Properties predicted by machine learning for possibly hypothetical materials.

Compound; Symmetry; Functional; Remark; Result
MnSc₃N₂; P6₃/mmc; ML-hybrid DFT (HSE06); -; predicted band gap 0.00 eV
AuIn₂(111)/1L GeSe contact; -; ML-r²SCAN+rVV10 with HSE06 band edges; this method failed a lab check; electron barrier 0.81 eV